Neural-network predictions for known or invented materials (not first-principles results).

Hg₃Ge₃Te₁₆S₂ (P1̄), vacant S site
functional: ML-DD-RSH-CAM
remark: further charges may be stable
transition level ε(0/−) measured from the VBM: 0.7 eV

ZnGa₈Fe₃F₃₂ (P2₁/c)
functional: ML-r2SCAN+U
predicted band gap: 2.5 eV

Al with Ru in solid solution (800 K)
functional: ML-DFT-r2SCAN
segregation free energy at grain boundaries (ΔF_seg): -0.5 eV

NaTcF₅ (C2/c)
functional: ML-DFT-r2SCAN
remark: without LO-TO splitting
highest-frequency Γ mode without LO–TO splitting: 661 cm-1

TiRh3 on AlN(0001)
functional: ML-r2SCAN with HSE06 band edges
remark: this method failed a lab check
electron barrier height: 3.2 eV

Pm-3m RuAl(111) on F-43m BeS(100)
functional: ML-r2SCAN+rVV10
remark: this method failed a lab check
work of separation per unit area: 2.4 J/m²

K₂BaGd₂O₅ (R3m)
functional: ML-DFT-r2SCAN
average electron effective mass: 0.8 m₀

Ba₂MgO₃ (Fddd), Mg and Ba on each other's sites, charge: 0
functional: ML-DFT-r2SCAN
close anti-site pair energy: 2.1 eV